Machine-learning estimates, not calculations

InGaZnO4 (P2/m), Zr_Zn-H_i complex, an ordered alloy by estimated HSE06 (remark: shallow levels aren't counted) => transition level above valence band (+3/+1) 2.91 eV
α-quartz SiO2, P on Si's site next to Sc on Si's site by ML-estimated HSE06 (remark: shallow levels aren't counted) => ε(+1/0) above the valence band maximum 0.57 eV
MgO (Fm-3m), one Cl atom in place of a host O atom next to one Hf atom in place of a host Mg atom by surrogate HSE06 (remark: shallow levels aren't counted) => E(+1/0) − E_VBM 6.38 eV
HfSiO4 (I41/amd), complex of carbon replacing a hafnium atom and titanium in place of one hafnium atom by ML-HSE06 (remark: shallow levels aren't counted) => thermodynamic charge transition level (-3/-5) from the valence band 6.51 eV
cubic InP (F-43m), B replacing an In atom paired with an In vacancy by surrogate HSE06 (remark: shallow levels aren't counted) => 0/-1 thermodynamic level (from VBM) 0.58 eV
zinc-blende ZnS (F-43m), Hf replacing a Zn atom next to Sn replacing a Zn atom by ML-estimated HSE06 (remark: shallow levels aren't counted) => E(+2/0) − E_VBM 2.43 eV
h-BN, first-neighbour pair formed by one Mn atom in place of a host B atom and the Nb-on-B substitution by ML-estimated HSE06 (remark: shallow levels aren't counted) => thermodynamic 0/-1 level above the valence band 3.64 eV
orthorhombic Si2N2O, single P atom replacing O and a single S atom replacing N on neighbouring sites by estimated HSE06 (remark: shallow levels aren't counted) => +1/0 charge-state transition energy above the VBM 1.9 eV
SiGe, ordered as zinc blende (the real alloy is random), one Co atom in an interstitial position in the first coordination shell of F at an interstitial site by surrogate HSE06 (remark: shallow levels aren't counted) => ε(+2/0) above the valence band maximum 0.05 eV
wurtzite GaN, first-neighbour pair formed by one Re atom in place of a host Ga atom and the C_N substitutional defect by surrogate HSE06 (remark: shallow levels aren't counted) => E(0/-1) − E_VBM 3.19 eV
β-Ga2O3 (C2/m), Sc at a Ga site beside Mo substituting for Ga by surrogate HSE06 (remark: shallow levels aren't counted) => E(+3/+2) − E_VBM 1.34 eV
HfO2 (Pca21), substitutional In on the Hf site immediately neighbouring O at an interstitial site by ML-HSE06 (remark: shallow levels aren't counted) => transition level above valence band (+1/-1) 1.21 eV